{"formula": "non-crystalline Nb0.5Hf0.45Zn0.05O2.2", "xc": "ML-r2SCAN+rVV10", "remark": "a learned potential made the glass", "mean coordination of the cations": 5.96}
{"formula": "non-crystalline Si0.89Mg0.11Ox", "xc": "ML-r2SCAN+rVV10", "remark": "a learned potential made the glass", "mean coordination of the cations": 4.03}
{"formula": "amorphous Ag78Ti22 oxide", "xc": "ML-r2SCAN+rVV10", "remark": "a learned potential made the glass", "mean coordination of the cations": 5.09}
{"formula": "non-crystalline Sn0.59Al0.32Ge0.09O1.84", "xc": "ML-r2SCAN+rVV10", "remark": "a learned potential made the glass", "mean coordination of the cations": 5.45}
{"formula": "amorphous In32Ga30Zr20Zn18 oxide", "xc": "ML-r2SCAN+rVV10", "remark": "a learned potential made the glass", "mean coordination of the cations": 5.19}
{"formula": "non-crystalline Zn0.6Ti0.24Sc0.16O1.32", "xc": "ML-r2SCAN+rVV10", "remark": "a learned potential made the glass", "mean coordination of the cations": 4.84}
{"formula": "non-crystalline Al0.56B0.39Si0.05O1.53", "xc": "ML-r2SCAN+rVV10", "remark": "a learned potential made the glass", "mean coordination of the cations": 3.98}
{"formula": "non-crystalline Bi0.56Ba0.44O1.28", "xc": "ML-r2SCAN+rVV10", "remark": "a learned potential made the glass", "mean coordination of the cations": 5.04}
{"formula": "non-crystalline Ta0.65Ti0.35O2.33", "xc": "ML-r2SCAN+rVV10", "remark": "a learned potential made the glass", "mean coordination of the cations": 5.60}
{"formula": "non-crystalline Si0.42B0.35Al0.23O1.71", "xc": "ML-r2SCAN+rVV10", "remark": "a learned potential made the glass", "mean coordination of the cations": 3.68}
{"formula": "non-crystalline silicon magnesium oxynitride (Si0.83Mg0.17O0.732N0.732)", "xc": "ML-r2SCAN+rVV10", "remark": "a learned potential made the glass", "mean coordination of the cations": 4.11}
{"formula": "amorphous Fe66Nb12Al12K10 oxynitride with 18% N", "xc": "ML-r2SCAN+rVV10", "remark": "a learned potential made the glass", "mean coordination of the cations": 4.98}
{"formula": "non-crystalline Si0.39Al0.31B0.3O1.69", "xc": "ML-r2SCAN+rVV10", "remark": "a learned potential made the glass", "mean coordination of the cations": 3.77}
{"formula": "non-crystalline indium zinc gallium oxide (Zn/(In+Zn+Ga) = 0.25, Ga/(In+Zn+Ga) = 0.1)", "xc": "ML-r2SCAN+rVV10", "remark": "a learned potential made the glass", "mean coordination of the cations": 5.17}
{"formula": "non-crystalline Ti0.65Mg0.18Ta0.17O1.9", "xc": "ML-r2SCAN+rVV10", "remark": "a learned potential made the glass", "mean coordination of the cations": 5.59}
{"formula": "non-crystalline Bi0.8Ba0.12Zr0.08Ox", "xc": "ML-r2SCAN+rVV10", "remark": "a learned potential made the glass", "mean coordination of the cations": 5.04}
{"formula": "non-crystalline zirconium lutetium yttrium aluminum oxynitride (Zr0.67Lu0.17Y0.1Al0.06O1.096N0.493)", "xc": "ML-r2SCAN+rVV10", "remark": "a learned potential made the glass", "mean coordination of the cations": 5.91}
{"formula": "amorphous Y90Si10 oxynitride with 50% N", "xc": "ML-r2SCAN+rVV10", "remark": "a learned potential made the glass", "mean coordination of the cations": 5.37}
{"formula": "non-crystalline Si0.45B0.39Y0.16O1.72", "xc": "ML-r2SCAN+rVV10", "remark": "a learned potential made the glass", "mean coordination of the cations": 4.01}
{"formula": "non-crystalline Zn0.8Al0.16Ti0.04Ox", "xc": "ML-r2SCAN+rVV10", "remark": "a learned potential made the glass", "mean coordination of the cations": 4.17}
{"formula": "non-crystalline Hf0.57Ti0.22Sc0.21O1.9", "xc": "ML-r2SCAN+rVV10", "remark": "a learned potential made the glass", "mean coordination of the cations": 6.21}
{"formula": "non-crystalline Ta0.92Al0.08Ox", "xc": "ML-r2SCAN+rVV10", "remark": "a learned potential made the glass", "mean coordination of the cations": 5.49}
{"formula": "a-Y–Al–O–N (21.4 at.% Y, 19.8 at.% Al, 52.9 at.% O and 5.9 at.% N)", "xc": "ML-r2SCAN+rVV10", "remark": "a learned potential made the glass", "mean coordination of the cations": 5.28}
{"formula": "non-crystalline Al0.55Mg0.25P0.2O1.58", "xc": "ML-r2SCAN+rVV10", "remark": "a learned potential made the glass", "mean coordination of the cations": 4.47}
{"formula": "non-crystalline Si0.68Al0.24B0.08O1.84", "xc": "ML-r2SCAN+rVV10", "remark": "a learned potential made the glass", "mean coordination of the cations": 3.94}
{"formula": "non-crystalline Bi0.66W0.2Al0.14O1.8", "xc": "ML-r2SCAN+rVV10", "remark": "a learned potential made the glass", "mean coordination of the cations": 5.23}
{"formula": "amorphous Si71B20Mo9 oxynitride with 5% N", "xc": "ML-r2SCAN+rVV10", "remark": "a learned potential made the glass", "mean coordination of the cations": 3.91}
{"formula": "non-crystalline Sc0.88Nb0.12Ox", "xc": "ML-r2SCAN+rVV10", "remark": "a learned potential made the glass", "mean coordination of the cations": 5.98}
{"formula": "non-crystalline yttrium hafnium oxynitride (Y0.94Hf0.06O0.612N0.612)", "xc": "ML-r2SCAN+rVV10", "remark": "a learned potential made the glass", "mean coordination of the cations": 5.33}
{"formula": "amorphous Zn40Ga24Al21In15 oxide", "xc": "ML-r2SCAN+rVV10", "remark": "a learned potential made the glass", "mean coordination of the cations": 4.50}
{"formula": "amorphous In52La30Si18 oxide", "xc": "ML-r2SCAN+rVV10", "remark": "a learned potential made the glass", "mean coordination of the cations": 5.64}
{"formula": "non-crystalline aluminum silicon oxynitride (Al0.57Si0.43O1.401N0.209)", "xc": "ML-r2SCAN+rVV10", "remark": "a learned potential made the glass", "mean coordination of the cations": 4.24}